Values estimated by a neural network for known or invented materials (not calculations)

ML-r2SCAN+rVV10 shifted to the HSE06 gap gives Np2H2Br3Cl (P3m1, #156) a refractive index at 589 nm of 2.1. ML-r2SCAN shifted to the HSE06 gap predicts that Ca3Zr5TiAl6O24 (P42/m, #84) has a refractive index at 589 nm of 1.9. ML-r2SCAN+rVV10 shifted to the HSE06 gap predicts that ordered Mg2.5Cd0.5Sb1.25As0.75 (Fd-3m, #227) has a refractive index at 589 nm of 4.4. ML-r2SCAN+rVV10 shifted to the HSE06 gap gives K3YSc2Se6 (C2/m) a refractive index at 589 nm of 2.5.